A fitted model's guesses for possibly hypothetical materials (not simulated directly).

ML-DD-RSH-CAM gives interstitial H in SrMoO4 (strontium molybdate(VI)) in P21/c, no. 14 (remark: further charges may be stable) a donor level (+/0) above E_v of 5.44 eV. ML-r2SCAN predicts that LiYAsH in P4/nmm, no. 129 (at 300 K) has a lattice thermal conductivity κ_l in the absence of isotopic disorder of 9.3 W/m·K. ML-r2SCAN, quasi-harmonic to first order gives Na5Y4Ti4O16F in I-4, no. 82 an α_V/3 at 300 K (r2SCAN) of 12.8 10⁻⁶/K. ML-r2SCAN gives a single Se ↔ Zr site swap in Zr4Sc6Se9 in P-4m2, no. 115 (charge: 0) a ΔE for site exchange of a nearby atom pair of 3.66 eV. ML-r2SCAN+rVV10 with HSE06 band edges gives monolayer Bi2Se3 on NiAl(110) (remark: this method failed a lab check) an n-type barrier height of -0.71 eV. ML-HSE06 + spin-orbit coupling predicts that Zn0.1875Cd0.8125Se/Hg0.4375Mg0.5625Se on InAs0.5625Sb0.4375(001) (remark: this method failed a lab check) has a band offset CBM(Hg0.4375Mg0.5625Se) − CBM(Zn0.1875Cd0.8125Se) of -0.03 eV. ML-r2SCAN+rVV10 with HSE06 band edges gives monolayer MoSSe (Se side down) contacted by indium(001) (remark: this method failed a lab check) an n-type barrier height of 0.67 eV. ML-r2SCAN+rVV10 predicts that TiIr3(100) (Pm-3m) deposited on titanium cobalt antimonide (100) (F-43m) (remark: this method failed a lab check) has an ideal work of separation of 4.21 J m⁻².